ML-r2SCAN with HSE06 band edges predicts that Li on the Mg site in BaMg3C4O12 (space group R32) (remark: further charges may be stable) has a (0/1−) CTL above the VBM of 1.8 eV.
ML-HSE06 gives Mg on the Al site in BiAl2Sb (space group I-42d) (remark: further charges may be stable) a (0/1−) CTL above the VBM of 0.0 eV.
ML-r2SCAN with HSE06 band edges gives Co on the Li site in monoclinic Li3BN2 (remark: further charges may be stable) a (0/1−) CTL above the VBM of 3.7 eV.
ML-HSE06 gives Ga on Ge's site in Mg2Ge (space group Fm-3m) (remark: further charges may be stable) a (0/1−) CTL above the VBM of 0.0 eV.
ML-HSE06 gives C on the O site in Mo2ZrO8 (space group C2/m) (remark: further charges may be stable) a (0/1−) CTL above the VBM of 3.3 eV.
ML-HSE06 gives Dy on the Ge site in SrGeO3 (space group C2/c) (remark: further charges may be stable; 4f levels left out) a (0/1−) CTL above the VBM of 1.6 eV.
ML-HSE06 gives Al on Ge's site in SrGeO2 (space group P1) (remark: further charges may be stable) a (0/1−) CTL above the VBM of 1.2 eV.
ML-r2SCAN with HSE06 band edges predicts that Be on the B site in aragonite-type PrBO3 (remark: further charges may be stable; 4f levels left out) has a (0/1−) CTL above the VBM of 1.2 eV.
ML-HSE06 gives an O self-interstitial in RhP3O9 (space group Cc) (remark: further charges may be stable) a (0/1−) CTL above the VBM of 2.0 eV.
ML-DD-RSH-CAM gives an O vacancy in HfCaSiO5 (space group C2/c) (remark: further charges may be stable) a (0/1−) CTL above the VBM of 7.4 eV.
ML-r2SCAN with HSE06 band edges predicts that Yb on Ge's site in LaGeScO5 (space group P31) (remark: further charges may be stable) has a (0/1−) CTL above the VBM of 2.1 eV.
ML-r2SCAN with HSE06 band edges predicts that N on the Te site in TeO2 (space group P2_12_12_1) (remark: further charges may be stable) has a (0/1−) CTL above the VBM of 1.3 eV.
ML-HSE06 gives an interstitial H atom in Sc3SiBiS2O6 (space group I4/mcm) (remark: further charges may be stable) a (0/1−) CTL above the VBM of 2.2 eV.
ML-r2SCAN+rVV10 with HSE06 band edges gives Al on the Ge site in GeS2 (space group I4_1/acd) (remark: further charges may be stable) a (0/1−) CTL above the VBM of 1.0 eV.
ML-DD-RSH-CAM predicts that a S vacancy in Ag2TeSe2S (space group Amm2) (remark: further charges may be stable) has a (0/1−) CTL above the VBM of 0.6 eV.
ML-HSE06 gives a Sc vacancy in ScFeSe3 (space group P-1) (remark: further charges may be stable) a (0/1−) CTL above the VBM of 0.4 eV.
ML-DD-RSH-CAM predicts that Br on the S site in InCuSeS (space group Cc) (remark: further charges may be stable) has a (0/1−) CTL above the VBM of 1.8 eV.
ML-HSE06 predicts that In on the Zr site in ZrO2 (space group P2_1/c) (remark: further charges may be stable) has a (0/1−) CTL above the VBM of 0.6 eV.
ML-DD-RSH-CAM gives Mg on Ga's site in GaAlN2 (space group Pmc21) (remark: further charges may be stable) a (0/1−) CTL above the VBM of 1.0 eV.
ML-r2SCAN+rVV10 with HSE06 band edges gives Cr on the Sb site in Ga2Sr5Sb6 (space group Pbam) (remark: further charges may be stable) a (0/1−) CTL above the VBM of 0.3 eV.
ML-HSE06 predicts that Zn on the Cu site in Cu2Ga2Ac2Se2S5 (space group P1) (remark: further charges may be stable) has a (0/1−) CTL above the VBM of 2.3 eV.
ML-HSE06 predicts that Cu on the Mg site in Mg5BaAs4 (space group P-3m1) (remark: further charges may be stable) has a (0/1−) CTL above the VBM of 0.2 eV.
ML-r2SCAN with HSE06 band edges gives N on O's site in Bi2SiO5 (space group Cmc21) (remark: further charges may be stable) a (0/1−) CTL above the VBM of 1.4 eV.
ML-HSE06 gives vanadium on the Be site in BeSAsSb (space group Cm) (remark: further charges may be stable) a (0/1−) CTL above the VBM of 0.9 eV.
ML-DD-RSH-CAM predicts that Ga on the Mg site in MgNaN (space group P2_1/c) (remark: further charges may be stable) has a (0/1−) CTL above the VBM of 3.2 eV.
ML-HSE06 gives Mo on the Sb site in chalcopyrite CdSiSb2 (remark: further charges may be stable) a (0/1−) CTL above the VBM of 0.4 eV.
ML-r2SCAN with HSE06 band edges gives As on the S site in ordered Mg0.2Zn0.8S (space group P3m1) (remark: further charges may be stable) a (0/1−) CTL above the VBM of 1.2 eV.
ML-r2SCAN with HSE06 band edges gives Pd on the Bi site in Bi19Li3S3O27 (space group P1) (remark: further charges may be stable) a (0/1−) CTL above the VBM of 1.1 eV.
ML-r2SCAN with HSE06 band edges predicts that Be on the Al site in AlZnMgLiS4 (space group Pc) (remark: further charges may be stable) has a (0/1−) CTL above the VBM of 1.1 eV.
ML-HSE06 predicts that Li on Be's site in ZnBeSi2N4 (space group I-4) (remark: further charges may be stable) has a (0/1−) CTL above the VBM of 0.6 eV.
ML-HSE06 gives Br on Se's site in BiAl2Se4 (space group P4/nnc) (remark: further charges may be stable) a (0/1−) CTL above the VBM of 2.5 eV.
ML-DD-RSH-CAM predicts that N on the Si site in AlGaSi2Se2 (space group P-3m1) (remark: further charges may be stable) has a (0/1−) CTL above the VBM of 0.9 eV.